Machine-learning estimates for known or invented materials (not simulated directly):

We ran ML-r2SCAN+rVV10 on Ca3Y3SbO12 in Cc and found that its me* is 2.65 m0. We ran ML-DFT-r2SCAN on Mg4SiB2PtO11 in P21/c and found that its E_f is -2.54 eV/atom. When the Nb2Se/4H-SiC (0001) metal-semiconductor junction is calculated with ML-DFT-r2SCAN, the interfacial energy σ is 1.62 J m-2. When Be in Al at 500 K is calculated with ML-DFT-r2SCAN, the grain-boundary segregation free energy ΔG_seg is -0.38 eV. When the (001) surface of Mn(BH4)2 in I41/acd is calculated with ML-DFT-r2SCAN, the E_vac − E_VBM is 6.18 eV. We ran ML-r2SCAN+U+rVV10 on the (101) surface of TiOF in Pmmn (from the bulk band edges) and found that its E_vac − E_VBM is 4.76 eV. When CuTeS(111) surface in P213 is calculated with ML-DFT-r2SCAN, the ΔE_NH3* (r2SCAN) is -0.69 eV. We ran ML-DFT-HSE06 on BiTlO3(111) surface in Ibca (from the bulk band edges) and found that its E_vac − E_VBM is 6.12 eV. We ran ML-r2SCAN+rVV10 with HSE06 band edges on TiS3 (001) (P21/m) on a ZnS (111)A (F-43m) substrate and found that its valence band lineup (TiS3 measured from ZnS) is -0.30 eV. We ran ML-r2SCAN+rVV10 on La12Cu5AlSi3S28 in P1 and found that its predicted energy band gap is 1.80 eV. We ran ML-DFT-r2SCAN on KTiO2 in P63/mmc (temperature: 300) and found that its average LTC at 300 K excluding isotope scattering, from r2SCAN Boltzmann transport calculations is 12.0 W/(m K). When a (10-3)-oriented surface of barium aluminum oxide (BaAl2O4) in P21 is calculated with ML-r2SCAN+rVV10, the surface energy γ is 1.49 J m-2. We ran ML-DFT-r2SCAN on KCu3Bi2(20-5) surface in C2/m and found that its electron work function is 3.61 eV. When the Ru-terminated RuSi (111) (caesium chloride structure)–Pb (111) interface is calculated with ML-r2SCAN+rVV10 (remark: this method failed a lab check), the interfacial work of separation is 1.70 J m-2. When ZnFe56SiW4C12 in Aea2 is calculated with ML-DFT-r2SCAN, the predicted energy band gap is 0.00 eV. We ran ML-r2SCAN+rVV10 on KLiScBr5 in P-1 and found that its effective mass (holes) is 3.19 m0. When Ni2TiIn(011) surface in Pmma is calculated with ML-DFT-r2SCAN, the electron work function is 4.25 eV. We ran ML-r2SCAN with HSE06's shift on amorphous Cu67Mg33 oxide (remark: a learned potential made the glass; this method failed a lab check) and found that its predicted Tauc gap is 3.25 eV. When TiVRhAl in F-43m is calculated with ML-DFT-HSE06, the predicted energy band gap is 0.76 eV. We ran ML-DFT-r2SCAN on Mn2ZnP3 in Cmmm and found that its shear elastic modulus is 51 GPa. We ran ML-r2SCAN+rVV10 with HSE06 band edges on InGaAs2 (100) (P-4m2) [zincblende (110)] contacted by Al (110) (Fm-3m) (remark: this method failed a lab check) and found that its Schottky barrier Φn is 0.09 eV. When amorphous Ge28Si63Ga9 is calculated with an ML model of a learned potential, the mass density (ρ) is 4.22 g/cm^3. When sodium yttrium sulfide (NaYS2) in R-3m is calculated with ML-r2SCAN+rVV10, the bulk modulus is 51.7 GPa. When a neutral missing Au atom (v_{Au}) in Au3Ge in P6322 (Au-rich growth conditions) is calculated with ML-DFT-r2SCAN, the E_form is 0.12 eV.